Neural-network predictions for known or invented materials

With ML-DFT-r2SCAN, we obtain for Sc₂YNdO₆ (R3) (remark: 4f levels left out) an estimated gap slope with log volume of -2.2 eV.
Calculations on PdO₄ (C2/m) with ML-r2SCAN+rVV10 yield an estimated gap slope with log volume of 0.3 eV.